# Learned estimates of DFT results for materials that may not exist (not simulated directly)

According to ML-r2SCAN with HSE06 band edges, Zr incorporated on the Sc sublattice in InScO3 (P63cm) (remark: further charges may be stable) has an acceptor level (0/-) above Ev of 3.75 eV.